Estimates, from a fitted model

Columns: ML-estimated bandgap [eV]; ML-estimated melting point T_m [K]
Zn₃As₀.₉₃P₁.₀₇ is 1.00 1300
lithium titanium silver telluride (LiTiAg₃Te₄) is 1.36 970
monoclinic praseodymium yttrium lutetium oxide (PrY₁₃.₆₅Lu₁.₃₅O₂₄) (C2, monoclinic) is 5.68 2500
Ag₀.₃K₀.₇Cd₂InSe₄ is 1.76 1100
LaCrO₂.₇₇N₀.₂₃ is 2.29 2400
palladium copper oxide (Pd₀.₉₉Cu₀.₀₁O) is 0.94 1600
Cu₂CdSn₀.₉Ge₀.₁Se₄ is 0.96 1000
In₆Sb₀.₉As₀.₁P₅ is 0.97 1100